Estimated by a model fitted to DFT

* h-BN in P63/mmc, Ba on B's site next to C on B's site: ML-estimated HSE (remark: shallow levels aren't counted) (-1/-2) double acceptor level above the valence band 5.43 eV
* baddeleyite (ZrO₂), Cl–La defect pair (Clᵢ–La_{Zr}): ML-estimated HSE (remark: shallow levels aren't counted) (0/-1) acceptor level above the valence band 2.56 eV
* corundum (Al₂O₃), Sn–C defect pair (Sn_{Al}–C_{Al}): ML-HSE (remark: shallow levels aren't counted) (-3/-4) transition level above the valence band 6.58 eV
* C in Fd3̄m, complex formed by an interstitial vanadium atom and substitutional Al: ML-estimated HSE (remark: shallow levels aren't counted) (+1/0) donor level above the valence band 3.01 eV